These calculated values have been blurred a little, so none is exact

approximate r2SCAN meta-GGA predicts that diffusion of Cd-site Cu via Cd vacancies in cadmium(II) telluride (q = -3) (remark: The guest and the vacancy have formal charges of one sign, so they may repel, and be kept together only by the definition) has an E_mig for 3D diffusion of 1.36 eV.

approximate r2SCAN meta-GGA predicts that Fe_i migration in hexagonal boron nitride (q = +1, unpaired electrons: 3) has a migration energy for two-dimensional diffusion in the (0 0 1) plane of 0.36 eV.